# Values estimated by a neural network for materials that may not exist (not calculations)

When NaNbO3 (sodium metaniobate) (P1) is calculated with ML-r2SCAN shifted to the HSE06 gap, the estimated absorption edge offset above E_g is 0.26 eV. We ran ML-r2SCAN+rVV10 shifted to the HSE06 gap on SrSeHI (P6_3mc) and found that its estimated absorption edge offset above E_g is 0.15 eV. We ran ML-r2SCAN shifted to the HSE06 gap on CsNp(AsO4)2 (Cmcm) and found that its estimated absorption edge offset above E_g is 0.28 eV. We ran ML-r2SCAN shifted to the HSE06 gap on SrGa2As2O7 (R32) and found that its estimated absorption edge offset above E_g is 0.12 eV.